compound, symmetry, system, theory, remark, result
ordered Mg0.5Hg0.5SiAg2Te4, "R-3c, rhombohedral", "missing Te atom, at the allowed chemical potentials that minimize its formation energy", ML-r2SCAN+rVV10 with HSE06 band edges, further charges may be stable, ΔHf (EF = E_VBM + Eg/2) 1.54 eV
Si5O(PO4)6, R-3, "C on O's site, in the growth that favours it most", ML-r2SCAN with HSE06 band edges, further charges may be stable, ΔHf (EF = E_VBM + Eg/2) 4.77 eV
ordered Cd0.875Zn0.125Te, "F-43m, cubic", substitutional Ti impurity at the Zn site, "an ML model of the study of a defect (r2SCAN+rVV10, against HSE06's band edges)", further charges may be stable, defect formation energy at mid-gap under the most favorable growth conditions 0.84 eV
Cd4TeSe3, P-43m, "Er on Cd's site, in the growth that favours it most", ML-r2SCAN+rVV10 with HSE06 band edges, further charges may be stable, ΔHf (EF = E_VBM + Eg/2) 0.60 eV
Al2Si2O7, C2/c, "Ag on Al's site, in the growth that favours it most", ML-r2SCAN with HSE06 band edges, further charges may be stable, ΔHf (EF = E_VBM + Eg/2) 2.11 eV
thallium dysprosium indium selenide (TlDy4In3Se8), "P-6m2, hexagonal", S at an interstitial site, "an ML model of the study of a defect (r2SCAN+rVV10, against HSE06's band edges)", further charges may be stable, defect formation energy at mid-gap under the most favorable growth conditions 1.22 eV
beta-tin tetraborate, -, "substitutional Na impurity at the Sn site, at the allowed chemical potentials that minimize its formation energy", ML-r2SCAN with HSE06 band edges, further charges may be stable, ΔHf (EF = E_VBM + Eg/2) -0.42 eV
ZnSnAsP, "I212121, orthorhombic", "substitutional O impurity at the P site, at the allowed chemical potentials that minimize its formation energy", ML-r2SCAN with HSE06 band edges, further charges may be stable, ΔHf (EF = E_VBM + Eg/2) 1.94 eV
yttrium niobium oxide (Y3NbO7), "P-3, trigonal", "substitutional Ti impurity at the Nb site, at the allowed chemical potentials that minimize its formation energy", ML-r2SCAN with HSE06 band edges, further charges may be stable, ΔHf (EF = E_VBM + Eg/2) -0.60 eV
Cd14Te12PbS4, "R3m, rhombohedral", "missing S atom, at the allowed chemical potentials that minimize its formation energy", ML-r2SCAN with HSE06 band edges, further charges may be stable, ΔHf (EF = E_VBM + Eg/2) 1.24 eV
lanthanum tantalate, "C2/c, monoclinic", "O self-interstitial, at the allowed chemical potentials that minimize its formation energy", ML-r2SCAN with HSE06 band edges, further charges may be stable, ΔHf (EF = E_VBM + Eg/2) 1.67 eV
C16H15NOS, "Cc, monoclinic", "O self-interstitial, at the allowed chemical potentials that minimize its formation energy", ML-r2SCAN with HSE06 band edges, further charges may be stable, ΔHf (EF = E_VBM + Eg/2) 1.63 eV
ordered InAs0.75P0.25, "P-43m, cubic", Zn at an interstitial site, "an ML model of the study of a defect (r2SCAN+rVV10, against HSE06's band edges)", further charges may be stable, defect formation energy at mid-gap under the most favorable growth conditions 0.99 eV
α-germanium nitride, -, substitutional Au impurity at the N site, "an ML model of the study of a defect (r2SCAN, against HSE06's band edges)", further charges may be stable, defect formation energy at mid-gap under the most favorable growth conditions 3.77 eV
Ag3SbSe2S2, C2, interstitial H, "an ML model of the study of a defect (r2SCAN+rVV10, against HSE06's band edges)", further charges may be stable, defect formation energy at mid-gap under the most favorable growth conditions 1.04 eV
barium calcium silver sulfide (Ba2CaAg2S4), "C2/m, monoclinic", "missing Ca atom, at the allowed chemical potentials that minimize its formation energy", ML-r2SCAN with HSE06 band edges, further charges may be stable, ΔHf (EF = E_VBM + Eg/2) 0.44 eV